{"formula": "a-Si₀.₆₆Y₀.₂₅Al₀.₀₉O₁.₀₉N₀.₄₉", "xc": "ML-r2SCAN with HSE06's shift", "remark": "a learned potential made the glass; this method failed a lab check", "estimated Tauc band gap [eV]": 5.01}
{"formula": "Ti₃Te", "sg": "Pm3̄n", "xc": "ML-DFT-r2SCAN", "average linear thermal expansion coefficient at room temperature [10⁻⁶/K]": 10.3}